# ML estimates

| Formula | Method | Estimated energy gap of In$_{0.0625}$Al$_{0.0625}$Ga$_{0.875}$As [eV] |
|---|---|---|
| In$_{0.0625}$Al$_{0.0625}$Ga$_{0.875}$As–GaAs$_{0.5625}$P$_{0.4375}$ heterointerface (substrate: GaAs(001)) | ML-HSE06+SOC | 1.26 |